Properties predicted by machine learning for real and hypothetical materials (not first-principles results).

| Crystal | Space group | Case | Method | Remark | Result |
|---|---|---|---|---|---|
| Ca7Se3O2 | Cmmm | (010) surface | ML-r2SCAN | - | workfunction 2.91 eV |
| SnS monolayer/Ir (110) interface | - | - | ML-r2SCAN+rVV10 with HSE06 band edges | this method failed a lab check | electron Schottky barrier 0.72 eV |